Machine-learning estimates, not calculations

According to ML-r²SCAN, interstitial H diffusion in WSe2 (tungsten selenide) (space group P6_3/mmc, no. 194) (bulk 2H, singly negative) has a migration barrier of 1.01 eV.
According to estimated r²SCAN, N migration by the interstitial mechanism in HfZrO4 (space group Pc) (ordered ferroelectric, charge +1) has a migration barrier of 1.18 eV.
At the ML-estimated HSE06 level, Co migration by the interstitial mechanism in SiGe (space group F-43m) (ordered zinc-blende, charge +1) shows a migration barrier of 0.62 eV.
According to surrogate r²SCAN, interstitial Sb diffusion in Ge (space group Fd-3m, no. 227) (diamond-cubic, singly positive) has a migration barrier of 0.9 eV.
At the ML-predicted r²SCAN level, interstitial Sb diffusion in TiO2 (titanium oxide) (space group P4_2/mnm, no. 136) (rutile, singly negative) shows a migration barrier of 1.03 eV.
According to surrogate HSE06, interstitial Ca diffusion in GeO2 (space group P4_2/mnm, no. 136) (rutile, doubly positive) has a migration barrier of 0.43 eV.
According to ML-r²SCAN, As-vacancy-assisted migration of As-site P in GaAs (gallium arsenide) (space group F-43m, no. 216) (zinc-blende, triply positive) has a migration barrier of 2.14 eV.
According to ML-r²SCAN, interstitial Zr diffusion in BeO (beryllium oxide) (space group P6_3mc, no. 186) (wurtzite, net charge +4) has a migration barrier of 2.84 eV.
At the ML-estimated r²SCAN level, interstitial Ni diffusion in In2O3 (indium oxide) (space group Ia-3, no. 206) (bixbyite, net charge +4) shows a migration barrier of 1.63 eV.
According to ML-predicted r²SCAN, Mo migration by the interstitial mechanism in SnO (space group P4/nmm) (tetragonal, charge +2) has a migration barrier of 0.99 eV.
According to ML-estimated HSE06, interstitial W diffusion in Si (space group Fd-3m, no. 227) (diamond-cubic, net charge 0) has a migration barrier of 2.03 eV.
At the ML-predicted r²SCAN level, interstitial Hf diffusion in ZrSiO4 (space group I4_1/amd, no. 141) (zircon-type, net charge +4) shows a migration barrier of 1.14 eV.